Machine-learning estimates:

TiO₂/Al₂O₃-doped SiO₂ glass (12.7 mol% TiO₂ and 5.8 mol% Al₂O₃); ML-r2SCAN (remark: a learned potential made the glass); low-frequency dielectric constant: 4.75
amorphous IrHfFeB (atomic ratio Ir:Hf:Fe:B = 67:17:5:11); ML-r2SCAN (remark: a learned potential made the glass); material density: 16.01 g/cm3
Mg3SnO4 (Cmmm); ML-r2SCAN+U; bulk modulus B: 132 GPa
amorphous La63As37 oxynitride with 12% N; ML-HSE06 (remark: a learned potential made the glass); predicted energy gap including band tails: 4.23 eV
BaGaBi3 (Pmn21), (110) surface; ML-r2SCAN+rVV10; E_vac − EF: 3.66 eV
zirconium iron phosphide ZrFe15P64 (#5), temperature: 300; ML-r2SCAN; isotropic average of the lattice thermal conductivity tensor at 300 K without isotopic disorder (phonon Boltzmann equation, r2SCAN meta-GGA): 19.9 W m-1 K-1
barium niobium nitride BaNb2N3 (#164); ML-PBEsol; predicted E_gap: 0.00 eV
amorphous La20.3Hf12.3Ta5.7O46.3N15.4; ML-r2SCAN (remark: a learned potential made the glass); low-frequency dielectric constant: 23.9
amorphous SiTeSe (atomic ratio Si:Te:Se = 18:45:37); ML-r2SCAN with HSE06's shift (remark: a learned potential made the glass; this method failed a lab check); predicted Tauc gap: 0.97 eV
ZnLa2B10O19 (#5); ML-r2SCAN; predicted E_gap: 5.32 eV
barium aluminum germanide Ba3AlGe2 (#62), interstitial Ba (Ba_i) diffusion, path: the easiest; ML-r2SCAN on a learned potential's paths; barrier height for migration: 0.41 eV
ZnSeF6 (Pnma); ML-r2SCAN+rVV10; me*: 1.70 m_e
lithium calcium ruthenium silicide Li2CaRuSi (#129), Si/Ru site exchange, charge: 0; ML-r2SCAN; ΔE for site exchange of a nearby atom pair: 2.11 eV
P2H5Cl (#14); ML-r2SCAN+rVV10; me*: 0.99 m_e
intermetallic VW2Mo2 (001) (#12); ML-r2SCAN; surface formation energy: 3.45 J m⁻²
gallium (111)/copper aluminum disulfide (101) interface; ML-r2SCAN+rVV10 with HSE06 band edges (remark: this method failed a lab check); n-type SBH: 1.72 eV